Estimates, from a fitted model

Columns: ML-estimated volume modulus [gigapascals]; ML-estimated characteristic Debye temperature [K]; ML-estimated enthalpy of formation [eV per atom]; ML-estimated thermal conductivity κ [W m⁻¹ K⁻¹]; ML-estimated atomic volume [Å^3]
CsMoSiO₄ 57, 331, -2.5, 2.4, 16.46
Li₃CdF₅ 55, 400, -2.9, 2.6, 10.85
RbEu(FeN)₄ 89, 376, -0.52, 5.3, 14.16
Y6TiAl5 (Cmmm) 67, 327, -0.45, 4.8, 23.9
Fe₅.₉₅Mn₀.₀₅O 152, 387, -0.30, 16, 11.61
Fe2.62Ti0.38O4 176, 525, -1.9, 4.3, 10.60
BSe 41.0, 341, -0.39, 80, 16.40
BaClBr 31.6, 197, -2.8, 1.0, 31.3
K2Ta2V2Co4O15 76, 378, -2.3, 2.3, 13.21
NaCaF₃ 57, 465, -3.7, 3.7, 13.81
Nb3O 226, 397, -1.1, 17, 14.86
Ti₂GeN 194, 525, -1.3, 32, 12.85
YOs₄Si₁₂ 189, 510, -0.41, 7.3, 14.58
Gd₅Y₃S₁₂ 80, 295, -2.3, 1.4, 22.4
orthorhombic Al₂.₀₁SiO₄.₄₃Br₁.₇₉H₀.₂₁ (Pnma, no. 62) 57, 412, -2.8, 3.7, 16.08
orthorhombic O₃PrTb (Pnma, no. 62) 147, 402, -3.8, 2.0, 14.93
Ba₇Se₂S₅ 45.0, 230, -2.4, 3.5, 33.4
Bi₇Rh₃ 86, 182, -0.17, 5.5, 24.7
CoGaO3 221, 573, -1.8, 9, 9.30
tetragonal P₂Ir₂S (I4/mmm, no. 139) 211, 359, -0.70, 15, 14.97
Ca₂Er₆Ge₁₄C₃N₂₂ 127, 455, -0.71, 4.2, 13.45
orthorhombic WNb₂ (Immm, no. 71) 218, 310, -0.04, 75, 17.22
VCr₂SbN₄O₁₄ 30.3, 314, -1.1, 1.9, 13.62
ordered SrMo₀.₅W₀.₅O₃ 178, 445, -2.6, 7.1, 12.65
Sc₀.₅Hf₀.₅₄F₃.₄₆ 64, 381, -4.1, 5.6, 15.81
Cs₃Zn₃Ag₂I₂Br₉ 11.8, 110, -1.3, 0.26, 35.9
Hg2Pb 39.1, 82.7, -0.01, 13, 25.5
LaB2Ge2 (I4/mmm) 110, 403, -0.53, 30, 15.99
monoclinic NbPO (P2₁/c, no. 14) 216, 529, -1.7, 8, 13.34
Nb₀.₄₉Zr₀.₅₁ 121, 192, -0.05, 18, 20.5
ordered Mg₁.₅Cd₀.₅Te₂.₇₅Se₂.₂₅ 39.8, 216, -0.60, 0.9, 27.2
CsPdCl3 14.5, 143, -1.4, 1.0, 29.2